Surrogate-model predictions

crystal & system & functional & result \\
\hline
4H-SiC & Ru in interstitial configuration carrying total charge +1 & estimated r2SCAN & migration barrier 2.32 eV \\
monoclinic HfO2 & Ti-on-Hf substitution in the first coordination shell of Re substituting for Hf & surrogate HSE06 & binding energy (positive if they attract) (Re_Hf(0) + Ti_Hf(-1) → Re_Hf–Ti_Hf(-1)) 0.1 eV \\
c-Si & Si monovacancy paired with the Co interstitial at nearest-neighbour distance & ML-predicted HSE06 & fixed-charge binding energy (q = -1) 2.04 eV \\
Al2O3 & interstitial C atom [0], θ-phase & surrogate HSE06 & energy barrier for diffusion (excluding formation) 1.56 eV \\